These calculated values have been blurred a little, so none is exact

compound & space group & case & theory & remark & result \\
\hline
monoclinic HfO2 & P21/c & W on Hf's site next to interstitial O & approximate HSE06 & the host may rearrange around W_Hf–O_i(-3) & complex binding energy (positive means attraction) for W_Hf^-1 + O_i^-2 ⇌ (W_Hf-O_i)^-3 0.26 eV \\
diamond cubic Si & Fd-3m & Sb on Si's site next to interstitial H & approximate HSE06 & - & complex binding energy (positive means attraction) for EF at the CBM 1.23 eV \\
alpha-Al2O3 & - & nearest-neighbor Ca_Al–H_i pair & approximate HSE06 & - & complex binding energy (positive means attraction) for EF at midgap 0.59 eV \\
MgO & - & nearest-neighbor B_Mg–N_O pair & approximate HSE06 & - & complex binding energy (positive means attraction) for neutral pair from neutral constituents 5.64 eV \\
ordered Hf0.5Zr0.5O2 & No. 7 & nearest-neighbor Mg_Hf–Y_Zr pair, modeled as an ordered alloy & approximate HSE06 & - & complex binding energy (positive means attraction) for Mg_Hf^-2 + Y_Zr^-1 ⇌ (Mg_Hf-Y_Zr)^-3 -0.03 eV \\
InGaZnO4 & P2/m & Hf on In's site next to Hf on In's site, an ordered alloy & approximate HSE06 & - & complex binding energy (positive means attraction) for EF at the VBM 0.28 eV \\
monoclinic ZrO2 & - & nearest-neighbor F_O–H_i pair & approximate HSE06 & - & complex binding energy (positive means attraction) for F_O^+1 + H_i^+1 ⇌ (F_O-H_i)^+2 -0.42 eV \\
zircon (ZrSiO4) & - & nearest-neighbor Al_Si–Al_Si pair & approximate HSE06 & - & complex binding energy (positive means attraction) for Al_Si^-1 + Al_Si^-1 ⇌ (Al_Si-Al_Si)^-2 -0.09 eV \\